Neural-network predictions (not calculations)

formula; symmetry; method; result
MnP-type rhodium monoarsenide; -; ML-r2SCAN, quasi-harmonic to first order; r2SCAN-calculated average linear thermal expansivity at T = 300 K 11.2 ×10⁻⁶ K⁻¹
YCrP2; No. 1; ML-r²SCAN; average linear thermal expansion coefficient at 300 K 9.3 ×10⁻⁶ K⁻¹